According to ML-DFT-r2SCAN, Li8SnO6 (space group R-3) has a total (electronic + ionic) dielectric constant of 10.1. According to ML-HSE06 with spin–orbit coupling, the junction between GaAs₁₋ₓSbₓ (x = 0.8125) and AlₓGa₁₋ₓSb (x = 0.4375) grown on GaSb(001) (remark: this method failed a lab check) has a CBO (second layer relative to the first layer) of 0.59 eV. According to ML-r2SCAN+rVV10, TiN(100)/single-layer α-In₂Se₃ (tetrahedral In down) has an unrelaxed work of separation W_sep of 0.57 J/m2. According to ML-r2SCAN with HSE06 band edges, the V_{C} defect in magnesium oxalate (space group P2₁/c, no. 14) (remark: further charges may be stable) has a (1+/0) defect level above the top of the valence band of 1.28 eV. At the ML-DFT (LDA) level, the CuZrTiS₄(0 0 1) surface (space group Imma, no. 74) shows a work function of 4.98 eV. According to ML-r2SCAN+rVV10, a-Y₁₈S₈₂ (remark: a learned potential made the glass) has a formation energy of -0.70 eV/atom. At the ML-HSE06 with spin–orbit coupling level, Mg0.1875Zn0.8125O/Al0.125Ga0.875N on GaN(0001) (remark: this method failed a lab check) shows a CBO (second layer relative to the first layer) of 0.25 eV. At the ML-DFT-r2SCAN level, CaRh₃Si₂ (space group P6/mmm, no. 191) shows an unscreened plasma frequency of 5.31 eV. At the ML-DFT-r2SCAN level, the Zr₃AuN(1 5 1) surface (space group Cmcm, no. 63) shows a surface energy per unit area of 1.94 J/m2. At the ML-DFT-HSE06 level, the Pd₂Al₂O₇(1 0 0) surface (space group C2/m, no. 12) (from the bulk band edges) shows an ionization potential (IP) of 9.06 eV. According to ML-r2SCAN+rVV10, the LaAuSe₂(1 1 1̄) surface (space group P2₁/c, no. 14) has an ionization potential (IP) of 5.24 eV. According to ML-DFT-r2SCAN, Cu and Ga on each other's sites in Cu6GaO8 (space group Fm-3m) (charge: 0) has a swap energy ΔE_swap for two nearby atoms of 1.39 eV. According to an ML model of a dielectric-dependent hybrid with spin–orbit coupling, the junction between β-(AlₓGa₁₋ₓ)₂O₃ (x = 0.625) and β-(AlₓGa₁₋ₓ)₂O₃ (x = 0.75) grown on β-In₀.₂₅Ga₁.₇₅O₃(001) (remark: this method failed a lab check) has a VBO (first layer relative to the second layer) of 0.10 eV. At the ML-DFT-r2SCAN level, UOs₂Si₂ (space group I4/mmm, no. 139) shows an unscreened plasma frequency of 3.16 eV. According to ML-DFT-PBEsol, TiBN₂ (space group Amm2, no. 38) has a formation energy of -1.35 eV/atom. According to ML-r2SCANh, Mg₂Pu₃O₈ (space group C2/m, no. 12) (remark: without LO-TO splitting) has a maximum zone-center phonon frequency (no LO-TO splitting) of 613 cm⁻¹. According to ML-r2SCAN+rVV10, the cubic GeTe(110)/hexagonal AgAlO₂(101̄0) interface (remark: this method failed a lab check) has a work of separation (WoS) of 0.59 J/m2. At the ML-r2SCAN+rVV10 level, BaCaCd6Ga2 (space group Fmmm) shows a bulk modulus K of 48.5 GPa. At the ML-DFT-r2SCAN level, Gd₃Sc₅O₁₂ (space group Ia3̄d, no. 230) shows a bulk modulus K of 142 GPa. At the ML-r2SCAN+rVV10 with HSE06 band edges level, tetragonal MgF₂(110) covered by tetragonal WSi₂(001) (remark: this method failed a lab check) shows an Ec − EF at the interface of 2.57 eV. According to ML-r2SCAN+rVV10, Ba₃PbS₄ (space group Pm3̄m, no. 221) has a shear modulus of 27.2 GPa. At the ML-DFT-r2SCAN level, BaTcPtSn₂ (space group P4/nmm, no. 129) shows a bulk modulus K of 85 GPa. At the ML-r2SCAN+rVV10 level, Zn₄SeS₃ (space group C2/m, no. 12) shows an estimated band gap of 2.19 eV. According to ML-DFT-r2SCAN, GeRh₇Hg₂ (space group Ima2, no. 46) has a bulk modulus K of 189 GPa.